These notes report only estimates from a machine-learned model of what the named methods would give, not calculations or measurements. Some random noise has been added.

ML-HSE06 binding energy of the complex for neutral pair from neutral constituents (isolated defects minus complex) for the (As_S–Co_i) defect complex in zinc-blende ZnS (F-43m): 3.6 eV.
ML-HSE06 | a pair of adjacent defects in 1L-MoSe₂ comprising Cr on the Mo sublattice and substitutional Ca on the Mo site | pairing energy (isolated neutral defects minus neutral pair, positive if bound) | 0.50 eV
As for Cu on Zr's site next to interstitial Na in ZrSiO4 (I41/amd), the pairing energy (> 0 is attractive) for neutral pair from neutral constituents with ML-HSE06 comes out at about 6.0 eV.
Entry for an interstitial gold atom paired with an interstitial titanium atom in zincblende GaSb: ML-HSE06 pairing energy (energy cost of separating the pair) for neutral defects = 1.07 eV.
The binding energy of the complex for neutral defects (positive = bound) that ML-HSE06 assigns to a F atom occupying an O lattice site paired with a N atom occupying an O lattice site (FO–NO) in ceria (CeO₂) is 2.4 eV.
ML-HSE06 neutral-pair binding energy (positive when the pair is more stable than its separate neutral parts) for an added Zn atom on top of the layer with an adsorbed Mn atom as its nearest neighbour in 1L-MoSe₂: 1.74 eV.
If ML-HSE06 is used for a Sb–Y defect pair (Sb$_\text{La}$–Y$_\text{La}$) in rhombohedral LaAlO$_{3}$, the resulting E$_{bind}$ (neutral defects, energy cost of separating the pair) is 0.5 eV.
For a complex of a N interstitial defect and a Ru interstitial defect in 4H-SiC, ML-HSE06 gives the binding energy (positive if they attract) (between neutral defects) as 3.3 eV.
Note that the ML-HSE06 binding energy (positive if they attract) (between neutral defects) for Ni on Ce's site next to interstitial Pt in ceria (CeO2) (Fm-3m) is 4.1 eV.
Checked the ML-HSE06 binding energy Eb (neutral defects, energy released on pairing) for the bismuth-chromium pair (Bi_O–Cr_i) in wurtzite beryllium oxide and got 4.66 eV.
[ML-HSE06] The binding energy (positive if they attract) (between neutral defects) for a complex of a cobalt interstitial defect and a hydrogen interstitial defect in rutile germanium oxide (P4₂/mnm, tetragonal) is -0.2 eV.
ML-HSE06 puts the pair binding energy (neutral defects, positive means attraction) for a vacancy of O next to vanadium on Ge's site in alpha-quartz GeO2 (P3121) at 0.4 eV.
